CdBeTe2 in I-42d, In on Cd's site by ML-HSE06 (remark: further charges may be stable) => transition level above valence band (0/-1) 1.96 eV
magnesium hafnium selenide Mg$_2$HfSe$_4$ in #91 by ML-r2SCAN => electronic permittivity 6.36
calcium vanadium tungsten oxide Ca$_2$VWO$_6$ in #14, (0 0 1) slab by ML-r2SCAN => surface energy 1.43 J/m²
HfW2 on GaSb(001) by ML-r2SCAN with HSE06 band edges (remark: this method failed a lab check) => electron barrier 0.37 eV
amorphous S9Ge4Si4Se83 by an ML model of a learned potential => density 3.77 g/cm³
Nb9Al15Pb2O38 in P1, (111) surface, from the bulk band edges by ML-HSE06 => ionization energy 4.43 eV
LaZn$_9$Ag$_2$Pd intermetallic in #156 by ML-r2SCAN => bulk modulus 93 GPa
W2TaScC4 in R-3m, rhombohedral, Ta hopping between interstitial positions, path: the easiest by ML-r2SCAN on a learned potential's paths => migration barrier 1.28 eV
Li$_3$Co$_2$Si$_6$Pd$_4$ in #115 by ML-r2SCAN => phonon-limited resistivity at 300 K 20.2 μΩ cm
Ti$_3$Cu$_4$ in contact with AlN(0001) by ML-r2SCAN => interface energy 1.79 J/m²
ordered Cd$_{0.375}$Mg$_{0.625}$Br$_2$ in #5, (3 1 0) slab by ML-r2SCAN+rVV10 => surface energy 0.29 J/m²
calcium silver arsenide CaAgAs$_2$ in #62 by ML-HSE06 => estimated band gap 0.00 eV
Mg$_4$Si$_4$PN$_7$ in #8, (1 1 0) slab by ML-r2SCAN+rVV10 => surface energy 2.02 J/m²
β-AlGaO$_3$–β-Al$_{0.75}$Ga$_{1.25}$O$_3$ heterointerface, pseudomorphic on β-Al$_{0.5}$Ga$_{1.5}$O$_3$(−201) by an ML model of a dielectric-dependent hybrid+SOC (remark: this method failed a lab check) => hole barrier from the first layer into the second -0.07 eV
sodium erbium oxide NaErO$_2$ in #15, oxygen-site nitrogen by ML-r2SCAN with HSE06 band edges (remark: further charges may be stable; 4f levels left out) => transition level above valence band (0/-1) 2.54 eV
Tl2Hg3Te4 in Cm, (110) surface by ML-r2SCAN+rVV10 => surface energy 0.31 J/m²